Surrogate-model predictions

* Fm-3m NiSi2(110) on Pm-3m VIr3(110): ML-r2SCAN+rVV10 work of interfacial separation 4.82 J m-2
* Fd-3m C(111) on Pnma TlAgTe(001): ML-r2SCAN+rVV10 work of interfacial separation 1.29 J m-2
* Ta (110) (Im-3m)/ScB2 (0001) (P6/mmm): ML-r2SCAN+rVV10 work of interfacial separation 7.8 J m-2
* R-3m Y2C(0001) on P63/mmc Ti3AlC2(0001): ML-r2SCAN+rVV10 work of interfacial separation 2.8 J m-2
* AgAlO2 (10-10) (P6_3/mmc)/CsAu (110) (Pm-3m): ML-r2SCAN+rVV10 work of interfacial separation 0.64 J m-2
* KSmS2 (0001) (R-3m)/CrSBr (001) (Pmmn): ML-r2SCAN+rVV10 work of interfacial separation 0.23 J m-2
* Li-ended LiAlO2 (101)/In (101) interface: ML-r2SCAN+rVV10 (remark: this method failed a lab check: a work of adhesion's change between two substrates) work of separation (WoS) 0.5 J m-2
* PdHg (101) (P4/mmm)/BeSiN2 (010) (Pna2_1): ML-r2SCAN+rVV10 (remark: this method failed a lab check: work of separation) work of interfacial separation 1.5 J m-2